Estimates from a network trained on simulations for known or invented materials (not calculations).

## P-3m1 Ta2C(10-10) on R3m GeTe(11-20)
ML-r2SCAN+rVV10 with HSE06 band edges results
remark: this method failed a lab check
n-type Schottky barrier height: 0.55 eV